{"compound": "AgInSe3Zn", "space_group": "Cm", "system": "Lu-on-Ag substitution", "method": "ML-r2SCAN+rVV10 with HSE06 band edges", "remark": "further charges may be stable", "transition level ε(0/+1) measured from the VBM [eV]": 0.91}
{"compound": "K3NbS4", "space_group": "P31c", "system": "W-on-Nb substitution", "method": "ML-DD-RSH-CAM", "remark": "further charges may be stable", "transition level ε(0/+1) measured from the VBM [eV]": 2.68}
{"compound": "BaO", "space_group": "P63mc", "system": "Li on Ba's site", "method": "ML-PBE0", "remark": "further charges may be stable", "transition level ε(0/+1) measured from the VBM [eV]": 0.70}
{"compound": "CaHfO5Si", "space_group": "C2/c", "system": "vacant O site", "method": "ML-r2SCAN with HSE06 band edges", "remark": "further charges may be stable", "transition level ε(0/+1) measured from the VBM [eV]": 5.22}
{"compound": "Be2Sn2As3P", "space_group": "C2", "system": "As vacancy", "method": "ML-DD-RSH-CAM", "remark": "further charges may be stable", "transition level ε(0/+1) measured from the VBM [eV]": 0.58}
{"compound": "Ge4Se9", "space_group": "Pca21", "system": "F-on-Se substitution", "method": "ML-HSE06", "remark": "further charges may be stable", "transition level ε(0/+1) measured from the VBM [eV]": 1.10}
{"compound": "Cu6Zn3Sn3Se4S8", "space_group": "Cm", "system": "Al on Zn's site", "method": "ML-r2SCAN with HSE06 band edges", "remark": "further charges may be stable", "transition level ε(0/+1) measured from the VBM [eV]": 0.91}
{"compound": "InLa3Po6", "space_group": "Cmc21", "system": "vacant Po site", "method": "ML-r2SCAN with HSE06 band edges", "remark": "further charges may be stable", "transition level ε(0/+1) measured from the VBM [eV]": 0.80}